Approximate values from a learned model for known or invented materials (not calculations):

| formula | space group | system | theory | remark | result |
|---|---|---|---|---|---|
| Mn3Sb4(Br2H4)2(OH)2S8 | P-1 | (100) surface, from the bulk band edges | ML-r2SCAN+rVV10 | - | ionization energy 5.4 eV |
| hexagonal Pt6WPd | P-6m2 | - | ML-DFT (r2SCAN) | - | bulk modulus 274 GPa |
| orthorhombic ordered Hg0.5Zn0.5Se | Pna2_1 | interstitial hydrogen | ML-r2SCAN+rVV10 with HSE06 band edges | further charges may be stable | transition level above valence band (+1/0) 1.1 eV |
| cubic PbS | Fm-3m | interstitial chlorine | an ML model of the study of a defect (r2SCAN+rVV10, against HSE06's band edges) | further charges may be stable | defect's formation energy in mid-gap, under the growth that favours it 2.0 eV |
| Y3SbO6 | R-3 | (10-11) surface | ML-DFT (r2SCAN) | - | ionization energy 4.3 eV |
| TmCuGa3 | I4mm | - | ML-r2SCAN, quasi-harmonic to first order | - | mean linear thermal expansion at 300 K by r2SCAN 15 10⁻⁶/K |
| tetragonal NdOCl | P4/nmm | fluorine replacing oxygen, growth conditions most conducive to defect formation | ML-r2SCAN with HSE06 band edges | further charges may be stable | formation energy with Fermi level in mid gap -1.8 eV |
| ZnGeSb2 | I-42d | temperature: 300 | ML-r2SCAN+rVV10 | - | mean lattice thermal conductivity with one isotope of each element at 300 K by the Boltzmann equation in r2SCAN 18 W/(m K) |
| non-crystalline Ge45Sb41Sc14 | - | - | ML-r2SCAN with HSE06's shift | a learned potential made the glass; this method failed a lab check | estimated Tauc gap 0.6 eV |
| MgAl4SiP6 | I212121 | (101) surface, from the bulk band edges | ML-DFT (r2SCAN) | - | ionization energy 5.5 eV |
| monoclinic Ti3V2C4 | C2/m | (001) slab | ML-DFT (r2SCAN) | - | work function 3.4 eV |
| P-3m1 SrMg2N2(10-11) with a P-4m2 Si3Ge(110) [diamond structure (100)] overlayer | - | - | ML-r2SCAN+rVV10 with HSE06 band edges | - | valence offset (film less substrate) 1.1 eV |
| tetragonal Zr2Nb4H3C3 | P4mm | - | ML-DFT (r2SCAN) | - | shear modulus 101 GPa |
| monoclinic WBa2O5 | C2/m | - | ML-DFT (r2SCAN) | - | estimated band gap 3.3 eV |
| orthorhombic Nb2Sb8Se13 | Pbam | - | ML-rev-vdW-DF2 | - | estimated band gap 0.1 eV |
| trigonal Fe11Cr6Mn6Ta9 | P321 | - | ML-DFT (r2SCAN) | - | shear modulus 110 GPa |